Neural-network predictions for known or invented materials (not first-principles results):

* NaSbTeS [P-1, triclinic]: ML-r²SCAN electron effective mass m* 0.30 m₀
* SrGe(PO4)2 [C2/m]: ML-r²SCAN electron effective mass m* 0.61 m₀
* CsTi2Cu2SbS6 [P212121, orthorhombic]: ML-r²SCAN electron effective mass m* 2.56 m₀
* Ra3(AsO4)2 [R-3m, rhombohedral]: ML-r²SCAN electron effective mass m* 0.36 m₀
* KZnGaI4 [P21/m, monoclinic]: ML-r²SCAN+rVV10 electron effective mass m* 0.72 m₀
* SnGeSe2 [R3m, rhombohedral]: ML-r²SCAN+rVV10 electron effective mass m* 0.29 m₀
* K3CaY3Te7 [Pna21, orthorhombic]: ML-r²SCAN+rVV10 electron effective mass m* 0.58 m₀
* Sr3Lu2O6 [I4/mmm, tetragonal]: ML-r²SCAN electron effective mass m* 0.61 m₀
* Cs3Sc6InS12 [P3, trigonal]: ML-r²SCAN+rVV10 electron effective mass m* 0.93 m₀
* RbMn(SCN)3·3H2O [P-3, trigonal]: ML-r²SCAN+rVV10 electron effective mass m* 5.6 m₀
* Dy7Ta3O18 [P-1, triclinic]: ML-r²SCAN electron effective mass m* 3.9 m₀
* CuBrF [Pmmn, orthorhombic]: ML-r²SCAN+rVV10 electron effective mass m* 4.6 m₀